Approximate values: calculated results with some random noise added.

For the interface of In0.5Al0.5P on In0.5Ga0.5P(001), the conduction band offset (In0.5Al0.5P less In0.5Ga0.5P) at the approximate r2SCAN level of theory is 0.32 eV.
The approximate r2SCAN data give the unrelaxed work of separation for a Pt3Sr gate electrode on amorphous SiO2 (remark: a learned potential made the glass) as about 1.13 J/m².
For the energy relative to the main interface site (as an interstitial, in the interior of Si) for Li_i at the Ge/Si(001) heterointerface (1.69 x 10^14 cm^-2), the approximate HSE06 value is -0.06 eV.
For the binding energy (positive if they attract) (between neutral defects) for Be on Ga's site next to Zn on Ga's site in wurtzite GaN (P63mc), the approximate HSE06 value is about 0.0 eV.
When Zr hopping between interstitial positions in cubic O3Sc2 (Ia-3, No. 206, bixbyite, q=+4) is treated with approximate HSE06, the migration barrier (in all three dimensions) is about 2.84 eV.
Approximate r2SCAN | v_{Ta}-mediated Cr_{Ta} diffusion in cubic CTa (Fm-3m, No. 225, rock-salt) (remark: The lowest form has the vacancy as far from the guest as the definition allows, so they may repel, and be kept together only by the definition) | top of the highest hop in which the guest moves | about 3.53 eV
With the approximate r2SCAN+rVV10 with HSE06 band edges functional, the hole barrier from the lower sheet into the upper for GeBi2Te4 on ZnPS3 (remark: this method failed a lab check: barrier for holes) works out to about -1.56 eV.
For a substitutional arsenic impurity at the amorphous-Mo0.33Si0.67-on-Si contact (sample 1, atomic plane 1, Si site 2, first shell of 2 Mo and 3 Si), the segregation energy from the bulk at the approximate HSE06 (VASP, unrelaxed, k points: 2) level of theory is -0.17 eV.
Approximate HSE06 with spin–orbit coupling | substitutional Sn on Si site 10, coordinated by 5 Ti and 3 Si, on the film side of the interface between Si and amorphous Ti0.50Si0.50 (wide sample 6) | shift of the electron barrier | about -0.11 eV
For PbTiO3 (100) [P4mm] grown on PtF4 (100) [Fdd2], approximate r2SCAN+rVV10 with HSE06 band edges gives the conduction offset (film less substrate) as about 0.3 eV.
